Surrogate-model predictions

[estimated HSE06] wurtzite AlN (P63mc), Li on Al's site next to Mn on Al's site: binding energy (Li_Al^- + Mn_Al^+ -> (Li_Al-Mn_Al)^0, positive if bound) = 1.38 eV